formula  functional  remark  density (d) [g/cm3]
amorphous As63In3Ta34  ML-r2SCAN+rVV10  a learned potential made the glass  9.14